LaY5Zn3SiNi2Sb2 (space group P-1) by ML-r2SCAN meta-GGA -> Drude plasma frequency 1.96 eV
Al0.8Ba0.2O0.77N0.42 glass by ML-r2SCAN+rVV10 (remark: a learned potential made the glass) -> formation energy -2.51 eV/atom
SnMgCd2Se4(101) slab (space group I-4) by ML-r2SCAN+rVV10 -> surface formation energy 0.39 J/m²
Rh8Mg (space group I4/mmm) by ML-r2SCAN meta-GGA -> Drude plasma frequency 4.61 eV
amorphous B55Pb38Ti7 oxide by ML-r2SCAN with HSE06's shift (remark: a learned potential made the glass; this method failed a lab check) -> predicted band gap energy by the Tauc method 3.88 eV
CdAg2GeSe2S2 (space group C2), Ag vacancy hopping, ion charge: 1, path: the easiest by ML-r2SCAN on a learned potential's paths -> migration barrier 0.49 eV
PuF5 (space group I4/m), F and Pu on each other's sites, charge: 0 by ML-r2SCAN+rVV10 -> antisite pair formation energy (nearby sites) 7.41 eV
Sm2O2S (0001)/Li2O (111) stack by ML-r2SCAN+rVV10 with HSE06 band edges (remark: 4f levels left out) -> valence-band edge of Sm2O2S above that of Li2O 0.15 eV
S83Si11As6 glass by ML-r2SCAN+D3 (remark: a learned potential made the glass) -> predicted bandgap without tail states 2.52 eV
MgSnSb2 (space group Pnma), (100) surface by ML-r2SCAN+rVV10 -> E_vac − E_VBM 4.66 eV
amorphous Lu0.5Mn0.5O1.5N0.17 on GaN by ML-r2SCAN with hybrid band edges (remark: a learned potential made the glass; this method failed a lab check) -> conduction-band edge of Lu0.5Mn0.5O1.5N0.17 above that of GaN 0.77 eV
Na3GaO3 (space group P21/c) by ML-r2SCAN meta-GGA -> high-frequency dielectric constant 2.72
InAuSe2(121) slab (space group P42/m) by ML-r2SCAN+rVV10 -> surface formation energy 0.31 J/m²
La3In/Ge (110) metal-semiconductor junction by ML-r2SCAN meta-GGA -> interfacial energy -1.95 J/m²
Nb7I8 (space group P3m1), (01-11) surface by ML-r2SCAN meta-GGA -> surface formation energy 0.07 J/m²
Sn4Ag4ZrHfTe2(301) slab (space group C2/m) by ML-r2SCAN meta-GGA -> surface formation energy 0.59 J/m²
In2AuCuS4 (space group Fmm2), Cr_Cu defect by ML-r2SCAN with HSE06 band edges (remark: further charges may be stable) -> transition level ε(+/0) measured from the VBM 1.40 eV
Ti3NiBa (space group Cmcm) by ML-r2SCAN meta-GGA -> predicted band gap E_g 0.00 eV
TbPtSb (space group F-43m), (110) surface, from the bulk band edges by ML-r2SCAN meta-GGA (remark: 4f levels left out) -> E_vac − E_VBM 3.71 eV
MgTeS4 (space group P21/c), (11-2) surface by ML-r2SCAN+rVV10 -> E_vac − E_VBM 5.69 eV
Sc2SrS4(100) slab (space group P21/m), from the bulk band edges by ML-r2SCAN meta-GGA -> E_vac − E_VBM 4.81 eV
HfB12 (111)/CdF2 (111) Schottky contact by ML-r2SCAN+rVV10 with HSE06 band edges (remark: this method failed a lab check) -> n-type barrier height 0.33 eV
Pt3Hf2O (space group Cmcm) by ML-r2SCAN meta-GGA -> predicted band gap E_g 0.00 eV
ZrO2/In2O3-doped SnO2 glass (7.3 mol% ZrO2 and 3.6 mol% In2O3) by ML-r2SCAN+rVV10 (remark: a learned potential made the glass) -> formation energy -1.87 eV/atom
Co7Sc4Ge6 (space group R-3m) by ML-r2SCAN meta-GGA -> incompressibility 137 GPa
InAl31N32 (space group P-43m) by ML-r2SCAN meta-GGA (remark: without LO-TO splitting) -> highest-frequency Γ mode without LO–TO splitting 819 cm⁻¹
TiHf2O5 (space group Pnma) by ML-HSE06 hybrid DFT -> predicted band gap E_g 1.35 eV
Te73Ge12Si8S7 glass by an ML model of a learned potential -> dens. 4.98 g/cm^3
ZrPt7Sr8Te8O48 (space group P-1) by ML-r2SCAN meta-GGA -> hole effective mass 8.5 mₑ
MoMgLiF6(10-11) slab (space group P-31c), from the bulk band edges by ML-r2SCAN+U -> E_vac − E_VBM 7.19 eV
C3H3O3N2Br (space group P21/m) by ML-HSE06 hybrid DFT -> predicted band gap E_g 3.89 eV
MgY2P (space group R-3m) by ML-r2SCAN+rVV10 -> incompressibility 54 GPa